# Estimates from a network trained on simulations for materials that may not exist

ML-DFT-HSE06 run on As7GaGe8S20 in P3m1, trigonal finished: predicted electronic band gap = 1.6 eV
ML-r²SCAN+rVV10 with HSE06 band edges run on Cd(0001)/La2SiO5(−101) finished: electron Schottky barrier = 2.6 eV
ML-r²SCAN+rVV10 with HSE06 band edges run on Cr3C2(001) (Pnma) contact to MgO(100) (Fm-3m) (remark: this method failed a lab check) finished: electron Schottky barrier = 2.7 eV
ML-r²SCAN with HSE06's shift run on a-(Si0.84Te0.16)O2 (remark: a learned potential made the glass; this method failed a lab check) finished: predicted optical band gap Eg from the Tauc plot = 4.7 eV
ML-DFT-PBEsol run on BaTi in P4/mmm, tetragonal finished: room-temperature resistivity = 74 μΩ cm
ML-DFT-r2SCAN run on SrErF5 in Cm (remark: without LO-TO splitting) finished: maximum zone-center phonon frequency (no LO-TO splitting) = 462 cm⁻¹
ML-DFT-r2SCAN run on CaSb2S4 in Imma, orthorhombic finished: B0 = 49 GPa
ML-HSEsol run on In3AsP3H3 in Cmc21 finished: total (electronic + ionic) dielectric constant = 10